Output of a DFT surrogate for known or invented materials (not simulated directly):

When Ca2GaSbO6 in R3 is calculated with ML-r2SCAN, the mean longitudinal polar phonon is 69.7 meV.
When Sr₃As₄Te₃ in P2/c, #13 is calculated with ML-r2SCAN+rVV10 and r2SCAN, the mean longitudinal polar phonon is 15.4 meV.
When Ba₃Pb₄Zr₂O₇S₄ in I4/mmm, #139 is calculated with ML-r2SCAN, the mean longitudinal polar phonon is 37.4 meV.
We ran ML-r2SCAN+rVV10 and r2SCAN on K3Mn3PS10 in Pnma and found that its mean longitudinal polar phonon is 22.8 meV.
We ran ML-r2SCAN+rVV10 and r2SCAN on BaH₄As₂O₆ in P1̄, #2 and found that its mean longitudinal polar phonon is 47.6 meV.
When Ba₁₂Al₁₄O₃₃ in I4̄, #82 is calculated with ML-r2SCAN, the mean longitudinal polar phonon is 42.9 meV.
We ran ML-r2SCAN+rVV10 and r2SCAN on Sr3GaP3 in Pnma and found that its mean longitudinal polar phonon is 32.1 meV.
When BaErAgS₃ in Cmcm, #63 is calculated with ML-r2SCAN+rVV10 and r2SCAN, the mean longitudinal polar phonon is 29.9 meV.
We ran ML-r2SCAN on Ba5(PO4)3Cl in P63/m and found that its mean longitudinal polar phonon is 40.8 meV.
We ran ML-r2SCAN on CsCuS₂ in Cmcm, #63 and found that its mean longitudinal polar phonon is 12.6 meV.
When CsC4N2H4Cl3 in C2/c is calculated with ML-r2SCAN+rVV10 and r2SCAN, the mean longitudinal polar phonon is 19.3 meV.
When SrGeSe₂ in P2₁/c, #14 is calculated with ML-r2SCAN, the mean longitudinal polar phonon is 21.1 meV.
We ran ML-r2SCAN on CaSc₂O₄ in P4₁22, #91 and found that its mean longitudinal polar phonon is 80.2 meV.
When KGaSi₂O₆ in C2/c, #15 is calculated with ML-r2SCAN, the mean longitudinal polar phonon is 73.1 meV.
We ran ML-r2SCAN+rVV10 and r2SCAN on Na₃WO(SH)S₃ in Pmn2₁, #31 and found that its mean longitudinal polar phonon is 29.7 meV.
When RaMoO4 in I41/a is calculated with ML-r2SCAN, the mean longitudinal polar phonon is 35.1 meV.